Estimates from a network trained on simulations for possibly hypothetical materials (not calculations):

At the ML-DFT (r2SCAN) level, Cr3W20B6 [Fm-3m, cubic] shows a max. phonon frequency of 599 cm-1.